Surrogate-model predictions

ML-estimated HSE06 predicts that the Te-on-O substitution with Hf occupying one Y site as its nearest neighbour in bixbyite Y2O3 has a complex binding energy, Hf_Y(+1) + Te_O(+4) → Hf_Y–Te_O(+5) of -0.59 eV. ML-predicted HSE06 predicts that a Mo atom occupying a Ga site next to Zn on the Ga site in β-Ga2O3 [C2/m] has a binding energy for E_F pinned at the host's own trapped hole's level of 0.15 eV. ML-estimated HSE06 gives Cl at a site normally held by S and the Y_Zn substitutional defect side by side in zinc-blende ZnS [F-43m] a binding energy (positive if they attract) (Cl_S(+1) + Y_Zn(+1) → Cl_S–Y_Zn(+2)) of -0.3 eV. surrogate HSE06 gives the 1NN complex of S on the O sublattice with Li substituting for Hf in m-HfO2 a fixed-charge binding energy (q = +1) of 4.89 eV. ML-predicted HSE06 gives the Mn_i-N_i pair in 4H-SiC a neutral complex dissociation energy of 2.38 eV. ML-estimated HSE06 gives Y on Ga's site next to interstitial H in zinc-blende GaAs [F-43m] a binding energy in the neutral charge state of 0.3 eV. ML-estimated HSE06 predicts that the 1NN complex of the Ti-on-Hf substitution with interstitial Cu in HfZrO4 [Pc] (an ordered alloy) has an energy gain upon Ti_Hf(0) + Cu_i(+3) → Ti_Hf–Cu_i(+3) of 0.56 eV. surrogate HSE06 gives Si on Ga's site next to interstitial Mn in InGaZnO4 [P2/m] (an ordered alloy) a binding energy (attraction positive) for Si_Ga(+1) + Mn_i(+1) → Si_Ga–Mn_i(+2) of -0.2 eV. estimated HSE06 gives the In_Ge-Be_i pair in alpha-Ge a binding energy (positive if they attract) (In_Ge(-1) + Be_i(0) → In_Ge–Be_i(-1)) of 0.25 eV. ML-predicted HSE predicts that Lu on Si's site next to interstitial vanadium (V, which isn't a vacancy) in Si2N2O [Cmc21] has a pairing energy for $\mathrm{Lu_{Si}}^{-}$ + $\mathrm{vanadium_{i}}^{+}$ -> ($\mathrm{Lu_{Si}}$-$\mathrm{vanadium_{i}}$)$^{0}$ (positive if bound) of 1.39 eV. estimated HSE06 gives interstitial Fe next to interstitial Ni in Si-I an energy released by the reaction Fe_i(0) + Ni_i(0) → Fe_i–Ni_i(0) of 0.18 eV. ML-predicted HSE predicts that the vanadium interstitial adjacent to Al-site Mg in aluminum nitride has a binding energy (positive if they attract) (Mg_Al(-1) + vanadium_i(0) → Mg_Al–vanadium_i(-1)) of 0.36 eV. ML-estimated HSE06 predicts that substitutional W on the Zr sublattice beside Te on the O site in monoclinic ZrO2 [P21/c] has a binding energy of the pair in charge state +2 of 0.74 eV. ML-predicted HSE06 predicts that a complex of Be replacing a Ti atom and Zn in place of one Ti atom in anatase TiO2 has a charge-conserving binding energy for Be_Ti(+1) + Zn_Ti(0) → Be_Ti–Zn_Ti(+1) of 1.04 eV. ML-HSE06 predicts that In at a Zn site next to Mg at a Zn site in zinc-blende ZnSe has a neutral complex dissociation energy of 0.05 eV. estimated HSE06 gives Cu at an interstitial site paired with a single Si vacancy at nearest-neighbour distance in α-quartz SiO2 an energy released by the reaction v_Si(-3) + Cu_i(+1) → v_Si–Cu_i(-2) of 5.61 eV.